monolayer MoSi2N4 on RuO2(110) was studied in ML-r2SCAN+rVV10, where its unrelaxed work of separation equals 0.39 J/m². Within ML-r²SCAN, the (010) surface of Fe2InTe3 [Cmcm] is found to have an ionization potential of 4.90 eV. The (01-15) surface of AgAlO2 (silver aluminate) [R-3m] (from the bulk band edges) was studied in ML-HSE, where its ionization potential equals 5.41 eV. Within ML-r²SCAN, Y4Ni2Ga5 [P2/m] is found to have a plasma frequency of 4.01 eV. Within ML-r²SCAN, AuGeSe [Pca2_1] is found to have a bulk modulus of 78 GPa. Within ML-RPBE, the (101) surface of Pd4Pt3 [C2/m] is found to have an adsorption energy of N by RPBE of 0.51 eV. Within an ML model of a dielectric-dependent hybrid+SOC, the junction between La0.5Bi0.5ScO3 and CaZrO3 grown on Ba0.5Sr0.5TiO3(001) (remark: this method failed a lab check) is found to have an electron barrier from the first layer into the second of 1.11 eV. F on O's site in CuBO2 [I-42d] was studied in ML-r2SCAN with HSE06 band edges (remark: further charges may be stable), where its transition level above valence band (+1/0) equals 2.55 eV.